Predictions of a model fitted to DFT for real and hypothetical materials

amorphous As72Ta14Y14 oxynitride with 33% N; ML-HSE06 (remark: a learned potential made the glass); predicted Eg (with band tails) 3.28 eV
La1 S1 Sb1 in P4/nmm, #129; ML-r2SCAN; enthalpy of formation -1.83 eV/atom
(C12H10O4N2)Cl2 in C2, #5, Mg atom occupying a H lattice site; ML-HSE06 (remark: further charges may be stable); trap level Et − Ev (1+/0) 2.28 eV
KBr in Fm-3m; ML-HSE06; predicted band-gap energy 5.67 eV
In0.9375Ga0.0625As/In0.8125Al0.1875P on In0.2Ga0.8As(001); ML-HSE06 + spin-orbit coupling (remark: this method failed a lab check); CBM of In0.8125Al0.1875P relative to In0.9375Ga0.0625As 0.74 eV
As2 Be1 Sn1 in I-42d, #122; ML-r2SCAN (remark: without LO-TO splitting); maximum zone-center phonon frequency (no LO-TO splitting) 531 cm-1
amorphous Zr79Sr21 oxynitride with 52% N; ML-r2SCAN+rVV10 (remark: a learned potential made the glass); energy of formation ΔEf -2.52 eV/atom
Y2IrSi in P21/m; ML-r2SCAN; bare plasma frequency ωpl 2.94 eV
film of PtSn2(111) [Fm-3m] on Mg3Sb2(10-11) [P-3m1]; ML-r2SCAN+rVV10 with HSE06 band edges (remark: this method failed a lab check); n-type Schottky barrier 0.37 eV
As2 Cs8 Ni3 S26 Ta4 in P2_1/c, #14; ML-r2SCAN+rVV10; enthalpy of formation -1.03 eV/atom
Co2MnO5 in P21/c; ML-r2SCAN+U; average electron effective mass 2.62 m_e
Cu1 In1 S4 Si1 in I-4, #82, As atom occupying a S lattice site; ML-HSE06 (remark: further charges may be stable); acceptor ionization energy (0/1-) 1.45 eV